Estimates, from a fitted model

Columns: ML-estimated lattice constant c [Å]; ML-estimated melting point [kelvins]
Ba(AlH)2 (P-3m1), 5.09, 1096
hexagonal intermetallic Pt<sub>0.99</sub>Zn<sub>0.01</sub> (P6<sub>3</sub>/mmc), 5.60, 1960
trigonal intermetallic Al<sub>2</sub>Sn<sub>3</sub> (P-3m1), 10.28, 595
tetragonal intermetallic Nd<sub>5</sub>Ga<sub>3</sub> (I4/mcm), 9.07, 1279
rhombohedral Ba<sub>3</sub>Co<sub>2</sub>O<sub>6</sub> (barium cobalt oxide) (R-3c), 11.76, 1631
rhombohedral Cr<sub>0.75</sub>Sr<sub>0.25</sub>NiF<sub>6</sub> (chromium strontium nickel fluoride) (R-3m), 15.54, 835
trigonal CeCuCdAs<sub>2</sub> (cerium copper cadmium arsenide) (P-3m1), 7.48, 1352
SnFeBi0.6Nd0.4PbO6 (P4mm), 10.66, 1411
tetragonal CaFe<sub>2</sub>As<sub>1.99</sub>P<sub>0.01</sub> (I4/mmm), 11.15, 1444
tetragonal Ba2 Br1 Eu1 O4 (P4/mmm), 11.29, 1701
NaBrF6 (R-3), 12.44, 441
rhombohedral GdAgO<sub>2</sub> (gadolinium silver oxide) (R-3m), 19.18, 1995
tetragonal Cs1 F7 Na2 Si1 (P4/mbm), 6.70, 872
Ge6Pt6Tm (P6/mmm), 7.23, 1409
rhombohedral Cu3 S3 Se1 V1 (R3m), 9.61, 1305
Zr4Al4Ge7 (I4/mmm), 12.96, 1605
hexagonal MgCr<sub>6</sub>Ge<sub>6</sub> (magnesium chromium germanide) (P6/mmm), 7.53, 1329